Approximate values: calculated results with some random noise added.

Approximate r²SCAN vacancy formation energy (VFE) for diffusion of the Nb_Al-Vac_Al complex in fcc aluminum (Fm-3m, #225): about 0.85 eV.
If approximate r²SCAN is used for Br in Co at 550 K, the resulting minimum segregation energy is -1.60 eV.
System: SnS2 on Bi2Te2Se; functional: approximate r2SCAN+rVV10 with HSE06 band edges; conduction band discontinuity ΔEc (positive if higher in the top layer): 0.2 eV.
The approximate r²SCAN number for the migration energy (Em) for three-dimensional transport of diffusion of the Si_Y-Vac_Y complex in bixbyite yttrium oxide (Ia-3, #206, q = -2) is about 3.53 eV.
The impurity segregation energy (interface minus bulk GaAs) that approximate r²SCAN assigns to Mg in place of Al or Ga at the interface of Al0.5Ga0.5As on GaAs(001) (0.78×10¹⁴ per cm²) is -0.01 eV.
Approximate r²SCAN puts the (0 0 1) in-plane migration barrier (upper bound) for interstitial Ag (Ag_i) diffusion in ordered crystalline IGZO (P2/m, #10, q = +2, unpaired electrons: 1) (remark: In r2SCAN a form with the displaced host atom further from the guest, or the host further rearranged, lies up to 0.2 eV below the lowest compact form) at about 1.0 eV.
If approximate HSE06 (VASP, unrelaxed) is used for Si0.5Ge0.5 contacted by amorphous Ti0.50(Si,Ge)0.50 (sample 10) with Ga in place of Ge at site 3 of plane 3 (neighboring atoms: 2 Ge, 2 Si), the resulting segregation energy relative to the bulk is -0.65 eV.
At the approximate r2SCAN (VASP, relaxed) level, the segregation energy relative to the bulk for the Si0.5Ge0.5/amorphous Ti0.50(Si,Ge)0.50 interface (sample 4) with Ga in place of Si at site 1 of layer 3 (neighboring atoms: 3 Ge and 1 Si) is -0.6 eV.
Result for the P-As pair (PN–AsN) in alpha-gallium nitride, approximate HSE06 level, (1+/0) CTL above the VBM: 1.00 eV.
Approximate r2SCAN+rVV10 with HSE06 band edges puts the conduction band discontinuity ΔEc (positive if higher in the top layer) for HfS2/WSe2 bilayer at -1.3 eV.
For the Schottky barrier height for electrons of TaN(10-10) (P-62m) on a hexagonal Si3N4(10-10) substrate (remark: this method failed a lab check: a barrier's change between two metals on one substrate), approximate r2SCAN+rVV10 with HSE06 band edges yields 2.8 eV.
Density functional theory with approximate r2SCAN+rVV10 with HSE06 band edges puts the valence band discontinuity ΔEv (positive if higher in the film) for I-43d Bi4Ge3O12(100) on P4/nmm SnO(001) at -3.0 eV.
